ML-r²SCAN+rVV10 with HSE06 band edges predicts that vanadium(110) in contact with ilmenite-structured magnesium titanate (0001) has an n-type SBH of 0.44 eV.
ML-DFT-HSE06 gives S vacancy in NbSN (space group P21/c) (remark: further charges may be stable) a transition level ε(+1/0) measured from the VBM of 1.40 eV.
ML-DFT-r2SCAN predicts that In₃ZnAsSe₄(0001) (space group R3m) has an ionization potential of 5.88 eV.
ML-DFT-r2SCAN predicts that Zr4CoAl (space group F-43m) has a K_0 of 113 GPa.